Values estimated by a neural network for possibly hypothetical materials (not simulated directly).

Task: estimate the ML-HSE06 + spin-orbit coupling result for the In0.4375Al0.5625As–AlAs0.625Sb0.375 heterointerface, coherently strained to (110)-oriented InP (remark: this method failed a lab check).
Answer: valence-band edge of In0.4375Al0.5625As above that of AlAs0.625Sb0.375 -0.23 eV